Estimates for ideal, clean interfaces

Compound & Method & Remark & Separation work [J m-2] \\
\hline
P4/mmm Ba2Nb5O9(001) on P4/mmm NbRu(111) & ML-r2SCAN+rVV10 & - & 2.77 \\
monoclinic ZrSe$_{3}$ (001)/pyrochlore Ca$_{2}$Nb$_{2}$O$_{7}$ (110) interface & ML-r2SCAN+rVV10 & - & 0.28 \\
fcc Pd (110)/rhombohedral RbSmO$_{2}$ (10$\bar{1}$4) interface & ML-r2SCAN+rVV10 & this method failed a lab check: work of separation & 1.47 \\
cubic NbO (100)/tetragonal Ta$_{2}$Si (101) interface & ML-r2SCAN+rVV10 & - & 4.14 \\